Properties predicted by machine learning for possibly hypothetical materials.

P63/mmc Hf2S(0001) on Pnma YF3(010) by ML-r²SCAN+rVV10 (remark: this method failed a lab check) => ideal work of separation 1.0 J/m2
BaSnxTi1−xO3 (x = 0.5)/YGaxIn1−xO3 (x = 0.5) (substrate: KTa0.75Sb0.25O3(001)) by an ML model of a dielectric-dependent hybrid + SOC (remark: this method failed a lab check) => ΔEc (YGa0.5In0.5O3 relative to BaSn0.5Ti0.5O3) 0.4 eV